# Surrogate-model predictions (not first-principles results)

[ML-r2SCAN meta-GGA] trigonal Y35CoSb18P18 (#156): DOS at the Fermi level = 0.176 per eV per atom
[ML-r2SCAN meta-GGA] tetragonal Ho3Ag4Ge2Si2 (#139): DOS at the Fermi level = 0.193 per eV per atom